Surrogate-model predictions

L10 MnPt (110) on a B2 HoRh (111) substrate
functional: ML-estimated r²SCAN+rVV10
work of separation per unit area: 3.5 J m⁻²

hexagonal NbSe2 (0001) on a cubic Mg2Sn (111) substrate
functional: ML-estimated r²SCAN+rVV10
remark: this method failed a lab check: work of separation
work of separation per unit area: 1 J m⁻²

cubic ZrN (100) on a cubic Li2AgSb (110) substrate
functional: ML-estimated r²SCAN+rVV10
remark: this method failed a lab check: work of separation
work of separation per unit area: 1.2 J m⁻²

Pm-3m CoGa(110) on R-3m KLaTe2(11-20)
functional: ML-estimated r²SCAN+rVV10
remark: this method failed a lab check: work of separation
work of separation per unit area: 1 J m⁻²

hexagonal LaCu2 (10-10) on a tetragonal CuInSe2 (110) substrate
functional: ML-estimated r²SCAN+rVV10
remark: this method failed a lab check: work of separation
work of separation per unit area: 1.9 J m⁻²

Os (0001)/CoSi2 (111) (fluorite type) stack
functional: ML-estimated r²SCAN+rVV10
remark: this method has passed no lab check, and failed one on pairs that react
interface separation energy: 4.5 J m⁻²

sillenite Bi12SiO20 (100) on a cubic Rb2TeCl6 (100) substrate
functional: ML-estimated r²SCAN+rVV10
work of separation per unit area: 0.3 J m⁻²

I4/mmm MoSi2(001) on Im-3m Mo(111)
functional: ML-estimated r²SCAN+rVV10
work of separation per unit area: 4.4 J m⁻²

cubic RhSi (111) on an antifluorite Rh2P (111) substrate
functional: ML-estimated r²SCAN+rVV10
work of separation per unit area: 3.8 J m⁻²

orthorhombic InPO4 (112) on a tetragonal SnO2 (100) substrate
functional: ML-estimated r²SCAN+rVV10
work of separation per unit area: 0.6 J m⁻²

tetragonal Cu2ZnGeSe4 (101) on an orthorhombic Sr3As4 (110) substrate
functional: ML-estimated r²SCAN+rVV10
work of separation per unit area: 1 J m⁻²

TiSi2 (021) [Cmcm] on an orthorhombic PtGe (001) substrate
functional: ML-estimated r²SCAN+rVV10
work of separation per unit area: 2.2 J m⁻²